CoAgF3 [R3c] / ML-r²SCAN / shear modulus 19.4 GPa
Cr16MnSi [Pmma] / ML-GGA-PBEsol / shear modulus 138 GPa
Ho2NdNi2Si3 [Cmcm] / ML-r²SCAN / shear modulus 62 GPa
CaGaInO4 [P-1] / ML-r²SCAN / shear modulus 48.7 GPa
HfV2S [R-3m] / ML-r²SCAN / shear modulus 74 GPa
Mg4Ti5N9 [I4/mmm] / ML-r²SCAN / shear modulus 185 GPa
AlAsTeZn [Pca2_1] / ML-r²SCAN+rVV10 / shear modulus 32.8 GPa
CaTa2F12 [R-3] / ML-r²SCAN+U+rVV10 / shear modulus 10.2 GPa
C9NTi10 [P4/m] / ML-r²SCAN / shear modulus 207 GPa
Cu4SiW [C2/m] / ML-r²SCAN / shear modulus 71 GPa
Ba2O(O2) [P63/mmc] / ML-r²SCAN / shear modulus 29.2 GPa
CoSiTe4 [Cm] / ML-r²SCAN+rVV10 / shear modulus 19.8 GPa